# ML estimates for materials that may not exist (not first-principles results)

* non-crystalline Ta₂O₅-Bi₂O₃-TiO₂ (molar ratio 50.9:30.9:18.2): ML-r2SCAN+rVV10 (remark: a learned potential made the glass) per-atom formation energy -2.6 eV/atom
* non-crystalline SnO₂-ZrO₂-WO₃ (molar ratio 57:22:21): ML-r2SCAN+rVV10 (remark: a learned potential made the glass) per-atom formation energy -2.2 eV/atom
* non-crystalline Si₆₄C₂₆O₁₀ (ρ = 2.453 g/cm³): ML-r2SCAN+rVV10 (remark: a learned potential made the glass) per-atom formation energy -0.2 eV/atom
* non-crystalline Se₆₅Sb₃₂Ge₃: ML-r2SCAN+rVV10 (remark: a learned potential made the glass) per-atom formation energy -0.2 eV/atom
* a-Co₄₃Fe₂₇Ge₁₆B₁₄: ML-r2SCAN (remark: a learned potential made the glass) per-atom formation energy 0.0 eV/atom
* amorphous Te75Al25 oxynitride with 41% N: ML-r2SCAN+rVV10 (remark: a learned potential made the glass) per-atom formation energy -1.0 eV/atom
* non-crystalline SnO₂-HfO₂-WO₃-ZrO₂ (molar ratio 56:22:16:6): ML-r2SCAN+rVV10 (remark: a learned potential made the glass) per-atom formation energy -2.3 eV/atom
* non-crystalline ZnO-In₂O₃-Al₂O₃ (molar ratio 72.6:18.5:8.9): ML-r2SCAN+rVV10 (remark: a learned potential made the glass) per-atom formation energy -1.9 eV/atom